Machine-learning estimates, not calculations

| compound | case | method | complex binding energy for total charge +3 [eV] |
|---|---|---|---|
| B4 ZnO | Sb_Zn substitutional defect with the Al_Zn substitutional defect as its nearest neighbour | ML-estimated HSE06 | -0.87 |